Machine-learning estimates, not calculations

[estimated r2SCAN+rVV10] P3121 GeO2(10-11) on Pmmn CrSBr(001): work of separation = 0.25 J/m²
[estimated r2SCAN+rVV10] Fm-3m NbN(100) on P63/mcm Hf5Si3(10-10): work of separation = 3.39 J/m²